Machine-learning estimates, not calculations

Formula; Functional; Remark; Work of separation [J/m²]
Pm-3n Mo3Si(110) on Pmc21 AlGaN2(100) [wurtzite (11-20)]; ML-predicted r2SCAN+rVV10; this method failed a lab check: work of separation; 3.25
cubic FeS2(100)/orthorhombic BaAu2P4(001) stack; ML-predicted r2SCAN+rVV10; -; 1.03
cubic LaAlO3(110)/c-BN(110) stack; ML-predicted r2SCAN+rVV10; -; 1.87
P63/mmc AgAlO2(10-10) on Pnnm OsP2(101); ML-predicted r2SCAN+rVV10; -; 1.16